These calculated values have been blurred a little, so none is exact

We ran approximate HSE06 on the N_O–S_O complex in monoclinic hafnium(IV) oxide (P21/c) (remark: the host may rearrange around N_O–S_O(+3); a level of N_O–S_O may be missing) and found that its (3+/+) thermodynamic transition level above the valence band edge is 2.01 eV. When the Hf_Ga–Va_Ga complex in monoclinic gallium sesquioxide is calculated with approximate HSE06 (remark: the host may rearrange around Hf_Ga–v_Ga(+1); Hf_Ga–v_Ga can rearrange into a lower defect; v_Ga can rearrange into a lower defect), the pair binding energy for Hf_Ga⁺ + Va_Ga⁰ → (Hf_Ga-Va_Ga)⁺ (energy cost of separating the pair) is 0.36 eV. We ran approximate HSE06 on the La_Zr–Mg_Zr complex in m-zirconium(IV) oxide (remark: the host may rearrange around La_Zr–Mg_Zr(+1); a lower state of La_Zr–Mg_Zr(+1) may be missing; the host may rearrange around Mg_Zr(+1)) and found that its pair binding energy for La_Zr⁰ + Mg_Zr⁺ → (La_Zr-Mg_Zr)⁺ (energy cost of separating the pair) is 1.25 eV. We ran approximate HSE06 on the Cd_Ga–Fe_Ga complex in wurtzite gallium mononitride (P63mc) and found that its (0/−) thermodynamic transition level above the valence band edge is 0.53 eV. We ran approximate HSE06 on the F_O–Hf_Al complex in α-aluminum(III) oxide (R-3c) (remark: some electrons of F_O–Hf_Al(-4) may be the host's own; some electrons of Hf_Al(-2) may be the host's own) and found that its pair binding energy for F_O⁻ + Hf_Al²⁻ + e⁻ → (F_O-Hf_Al)⁴⁻ (energy cost of separating the pair) is 2.82 eV. When Cl hopping between interstitial positions in zinc-blende gallium monoarsenide (F-43m) (q = +1) is calculated with approximate r²SCAN, the 3D migration energy barrier Em is 1 eV. When the O_N–H_i complex in β-trisilicon tetranitride is calculated with approximate HSE06 (remark: the host may rearrange around O_N–H_i(-4); some electrons of O_N–H_i(-4) may be the host's own; O_N–H_i(-4) may not be converged; the host may rearrange around O_N(-3); some electrons of O_N(-3) may be the host's own), the pair binding energy for O_N³⁻ + H_i⁻ → (O_N-H_i)⁴⁻ (energy cost of separating the pair) is -0.73 eV. When K hopping between interstitial positions in garnet Y3Al5O12 (Ia-3d) (q = +1) is calculated with approximate r²SCAN (remark: 1 of the search's elastic bands or relaxations gave no result, which could hide a lower path), the 3D migration energy barrier Em is 1.19 eV. When the Be_B–N_B complex in h-boron nitride is calculated with approximate HSE06, the pair binding energy for neutral pair from neutral constituents (energy cost of separating the pair) is 2.95 eV. When Si on Al's site next to Si on Al's site in wurtzite AlN (P63mc) is calculated with approximate HSE06 (remark: at or just beyond a band edge in HSE06), the (0/2−) thermodynamic transition level above the valence band edge is 5.88 eV. When F on O's site next to N on O's site in hexagonal La2O3 (P-3m1) is calculated with approximate HSE06, the pair binding energy for F_O⁺ + N_O⁻ → (F_O-N_O)⁰ (energy cost of separating the pair) is -0.05 eV. We ran approximate HSE06 on the F_i–O_i complex in 4H-carborundum and found that its pair binding energy for neutral pair from neutral constituents (energy cost of separating the pair) is 1.98 eV.